| formula | space group | functional | remark | result |
|---|---|---|---|---|
| (3 1 0) Al2Ta3S surface | P4_132 | ML-r2SCAN | - | specific surface energy 1.92 J m-2 |
| amorphous ZrAlHfLaON (20.8 at.% Zr, 9.1 at.% Al, 6 at.% Hf, 1.9 at.% La, 46.7 at.% O and 15.6 at.% N) | - | ML-r²SCAN+rVV10 | a learned potential made the glass | tensile modulus 145 GPa |